crystal  space group  system  method  remark  ionization energy [eV]
LiMg3OsO6  R-3c  (10-10) face, from the bulk band edges  ML-HSE06  -  5.2
Sm2(SiN2)3  C2/m  (110) surface, from the bulk band edges  ML-HSE06  4f levels left out  4.8
MgCN2  R-3m  (0001) surface, from the bulk band edges  ML-r²SCAN  -  5.7
PbNi2V2O8 (lead nickel vanadate)  R3c  (11-23) face, from the bulk band edges  ML-HSE06  -  7.8
MgSO4 (anhydrous magnesium sulfate)  Cmcm  (110) face, from the bulk band edges  ML-r2SCAN+U  -  9.4
Ba2ZnSe3  Pnma  (101) surface, from the bulk band edges  ML-HSE06  -  4.6
CdZnS2  I-42d  (110) surface, from the bulk band edges  ML-r²SCAN  -  6.2
GeSiH3  P-3  (01-12) face, from the bulk band edges  ML-r2SCAN+rVV10  -  5.0
BaAu2F8  C2  (20-1) face, from the bulk band edges  ML-HSE06  -  10.2
Nb2Te3O11  P21212  (012) surface, from the bulk band edges  ML-HSE06  -  7.7
C12H8Ag2FeN8  C2/c  (001) surface, from the bulk band edges  ML-HSE06  -  5.9
La2Hf2CoO9  Cmc21  (100) surface, from the bulk band edges  ML-HSE06  -  7.0
C5H4  I-42m  (100) face, from the bulk band edges  ML-r²SCAN  -  5.1
RbCo2(SO4)2(OH)2  C2/m  (20-1) face, from the bulk band edges  ML-r²SCAN  -  6.5
CdGa2O4 (cadmium gallium oxide)  P2_1/c  (010) face, from the bulk band edges  ML-r2SCAN+U  -  7.7
K3GaO3  P-1  (001) face, from the bulk band edges  ML-r2SCAN+U  -  3.5
RaNi2(AsO4)2  R-3  (11-26) face, from the bulk band edges  ML-HSE06  -  8.1
Sn6SiO8  P6_3mc  (10-10) face, from the bulk band edges  ML-HSE06  -  5.6
MgSiAsP  Cc  (010) face, from the bulk band edges  ML-HSE06  -  5.7
Ti2Sn11O26  C222_1  (100) face, from the bulk band edges  ML-r²SCAN  -  8.0
AgCu2W3O12  P-1  (010) face, from the bulk band edges  ML-r2SCAN+U  -  7.1
Mg2Si2AsP3  C2  (001) face, from the bulk band edges  ML-r2SCAN+rVV10  -  5.0
CaAl2O4  P6322  (10-12) surface, from the bulk band edges  ML-HSE06  -  7.7
Ca2PbZrO6  P-1  (010) face, from the bulk band edges  ML-HSE06  -  7.2